Estimates, from a fitted model

Table. ML-estimated electron effective mass m_e* [m₀].
CsSe, 0.81
In4Zn2La2S11, 0.396
Hf0.11Zr0.89SiO4, 4.07
OsI4, 1.76
Al0.76Ga0.24N, 0.327
Mo2NiEuO8, 10.1
Si0.8C0.2, 0.294
Ag7Ga5Se11, 0.121